Estimates, from a fitted model

# ML-estimated indentation hardness [gigapascals]; ML-estimated volume per atom V₀ [Å³]; ML-estimated bulk modulus K [GPa]; ML-estimated thermal conductivity [W/(m K)]; ML-estimated T_m [kelvins]
Ga2Ti | 3.97 15.8 108 27.4 1400
Ba2Ga6GeSe7S6 | 3.91 25 40.3 0.72 1300
Nb8W3O26 | 9.4 12.4 154 2.70 1700
Cd3S2Cl2 | 0.75 24 42.3 1.10 1100
Mo0.9Ti0.1 | 4.77 15.5 246 92 2600
CrCuRu | 3.38 12.9 187 29.9 1600
Pt0.396Co0.594Pd0.08S2 | 4.37 16.5 72 10.3 1200
AlCoCrFePd (Pm-3m) | 3.73 13.1 151 12.8 1400
Si4Ni3 | 9.6 12.7 162 44.6 1400
Zr5.95Bi0.816Sb0.034Te2.2 | 5.1 23 105 6.3 2100
TaV2In | 5.0 16.4 153 9.6 1700
Ta0.8V0.2C | 34.5 10.7 330 25.8 3500
TbAgC2 | 5.6 15.2 105 15.0 1700
BaSnTe4Ag4 | 1.11 28 37.6 0.258 1100
SrZn | 1.00 32 25.7 30.1 890
GeAu3 | 2.17 17.0 125 24.8 840
TbTlTe3Se | 1.32 31 32.6 0.68 1100
LiFe5N5 | 6.0 10.2 130 16.1 1300
Bi1.37Sb0.55Pt0.95Rh0.05 (Pa-3) | 5.00 24 122 1.75 1100
Tb2Zr2O7 | 12.7 13.2 170 1.95 2500
Rb3PtSb4 | 1.58 38 18.0 0.78 950
Cd2.99Y0.01Sb2 | 0.81 28 44.7 0.92 750
VNO | 9.4 11.3 119 9.5 1400
CoFeCrSn | 5.1 13.5 161 5.4 1400